Values estimated by a neural network for real and hypothetical materials (not calculations).

* ordered InAs₀.₅P₀.₅ in P4̄m2, tetragonal, C substitutional on As (C_As), at the chemical potential limit most favorable to the defect: ML-r²SCAN+rVV10 with HSE06 band edges (remark: further charges may be stable) formation energy with the Fermi level at midgap 2.5 eV
* S1 Se1 Sn1 in P2₁3, cubic, Sn vacancy (V_Sn), at the chemical potential limit most favorable to the defect: ML-r²SCAN with HSE06 band edges (remark: further charges may be stable) formation energy with the Fermi level at midgap 1.5 eV